Estimated by a model fitted to DFT

Crystal  Symmetry  Case  Theory  Result
baddeleyite-type HfO2  -  vanadium interstitial paired with a substitutional Lu impurity at the Hf site  ML-estimated HSE06  binding energy Eb for Lu_{Hf}^1- + vanadium_{i}^1+ -> (Lu_{Hf}–vanadium_{i})^0 (isolated defects minus complex) 0.46 eV
wurtzite ZnO  -  complex of an interstitial F atom and the F-on-O substitution at nearest-neighbour separation  estimated HSE06  binding energy (positive if they attract) (Fermi level at the conduction band's bottom) 1.1 eV
β-Ga2O3  -  single Li interstitial in the first coordination shell of a single C atom replacing Ga  ML-HSE06  reaction energy gain for C_Ga(+1) + Li_i(+1) → C_Ga–Li_i(+2) 0.38 eV
4H-SiC  -  Ba on Si's site next to Sr on C's site  estimated HSE06  binding energy when E_F lies at the valence band's top 2.58 eV
molybdenite (MoS2)  P63/mmc  single Sn atom replacing Mo with the I_S substitutional defect as its nearest neighbour  ML-predicted HSE06  binding energy in the neutral charge state 1.74 eV
crystalline InGaZnO4, with Ga and Zn ordered in rows  -  F_O-Sc_In pair  ML-estimated HSE06  pair binding energy for a Fermi level at the conduction band's bottom 0.13 eV
HfZrO4  Pc  vacant Hf site as a nearest neighbour of a single As atom replacing Zr, an ordered alloy  estimated HSE06  pair binding energy (As_Zr(-1) + v_Hf(-4) → As_Zr–v_Hf(-5)) 0.02 eV
rutile TiO2  P42/mnm  F_O-S_O pair  ML-HSE06  binding energy (attraction positive) for F_O(+1) + S_O(0) → F_O–S_O(+1) 0.11 eV
wurtzite BeO  P63mc  single Li atom replacing Be next to La at a site normally held by Be  ML-HSE06  binding energy with the Fermi level at the conduction band's bottom -0.02 eV
monoclinic ZrO2  -  substitutional Cu on the Zr site directly beside one La atom in place of a host Zr atom  surrogate HSE06  binding energy (positive if they attract) (Fermi level at the host's own trapped hole's level) 0.97 eV
wurtzite GaN  P63mc  V_Ga defect immediately neighbouring substitutional Si on the Ga site  ML-estimated HSE06  binding energy when E_F lies at mid-gap 1 eV
α-OSn  -  defect pair of an interstitial vanadium atom and Ga at the O position  ML-predicted HSE06  binding energy of the complex for (Ga_O–vanadium_i)^•• formed from Ga_O^• + vanadium_i^• (> 0 is attractive) 1.3 eV
diamond cubic silicon  -  complex formed by interstitial F and interstitial vanadium  estimated HSE06 hybrid DFT  binding energy for F_i^{+1} + vanadium_i^{+1} ⇌ (F_i-vanadium_i)^{+2} (> 0 is attractive) 0.42 eV
zinc-blende GaAs  F-43m  Mn_i interstitial beside Y in place of one Ga atom  estimated HSE06  binding energy at E_F = mid-gap 0.25 eV
sinoite (Si2N2O)  -  Se_O substitutional defect as a nearest neighbour of substitutional S on the N site  surrogate HSE06  energy released by the reaction S_N(+1) + Se_O(0) → S_N–Se_O(+1) 0.14 eV
CuAu-type InGaAs2  -  antimony on the gallium site paired with tungsten at an indium site, an ordered alloy  ML-estimated HSE06  binding energy (positive if they attract) (Fermi level at mid-gap) -0.36 eV
zircon-type ZrSiO4  -  nearest-neighbour pair of the Cr_i defect and one Re atom in place of a host Zr atom  ML-HSE06  binding energy (positive if they attract) (Re_Zr(0) + Cr_i(0) → Re_Zr–Cr_i(0)) 1.36 eV
2H-WSe2  P63/mmc  Ge substituting for W next to the F interstitial  ML-estimated HSE06  binding energy of the complex formed via Ge_W(-1) + F_i(-1) → Ge_W–F_i(-2) -0.36 eV
α-Al2O3  -  Ag in place of one Al atom next to a N atom occupying an O site  estimated HSE06  binding energy, neutral complex from neutral partners 1.82 eV
α-quartz SiO2  -  hafnium in place of one silicon atom next to potassium replacing a silicon atom  surrogate HSE06  binding energy (positive if they attract) (Hf_Si(0) + K_Si(-2) → Hf_Si–K_Si(-2)) 0.6 eV
h-BN  -  nearest-neighbour configuration of one Na atom in place of a host B atom and Cd on the B sublattice  surrogate HSE06  binding energy (attraction positive) for Cd_B(-1) + Na_B(-2) → Cd_B–Na_B(-3) -1.01 eV
bixbyite In2O3  Ia-3  Zn substituting for In next to a Mn atom at an interstitial site  estimated HSE06  binding energy (positive if they attract) (Zn_In(0) + Mn_i(+3) → Zn_In–Mn_i(+3)) 2.18 eV
diamond-cubic Ge  Fd-3m  complex of an interstitial Ni atom and the Al_Ge substitutional defect at nearest-neighbour separation  ML-predicted HSE06  binding energy for all-neutral constituents 0.46 eV
zinc-blende InP  -  Al at an In site next to Zn on the In site  surrogate HSE06  binding energy (positive if they attract) (Fermi level at the conduction band's bottom) -0.03 eV
zinc-blende ZnS  -  W at a site normally held by Zn next to the Co interstitial  estimated HSE06  binding energy (positive if they attract) (W_Zn(+2) + Co_i(+1) → W_Zn–Co_i(+3)) -0.86 eV
β-Si3N4  -  substitutional Li on the Si sublattice beside Hf at a Si site  ML-HSE06  reaction energy gain for Hf_Si(0) + Li_Si(-2) → Hf_Si–Li_Si(-2) 0.5 eV
Cu2O  Pn-3m  Na at a site normally held by Cu immediately neighbouring a single Li interstitial  ML-predicted HSE06  E_B (neutral) -0.06 eV
wurtzite AlN  -  Se at a N site next to Zr substituting for Al  ML-predicted HSE06  binding energy of the pair in charge state +1 0.41 eV
rock-salt MgO  -  1NN complex of an interstitial Ni atom with the Li_Mg substitutional defect  surrogate HSE06  binding energy with the Fermi level at the conduction band's bottom 0.4 eV
A-La2O3  -  B_La substitutional defect and the Si-on-La substitution on neighbouring sites  ML-HSE06  binding energy (positive if they attract) (B_La(0) + Si_La(+1) → B_La–Si_La(+1)) 0.55 eV
zinc-blende AlAs  -  substitutional chlorine on the arsenic sublattice paired with a tantalum atom occupying an aluminum site  ML-predicted HSE06  defect-pair binding energy for Cl_As(+1) + Ta_Al(+1) → Cl_As–Ta_Al(+2) 0.71 eV
rutile SnO2  -  Ga_Sn-Mg_Sn pair  ML-predicted HSE06  energy gain upon Ga_Sn(-1) + Mg_Sn(-1) → Ga_Sn–Mg_Sn(-2) 0.09 eV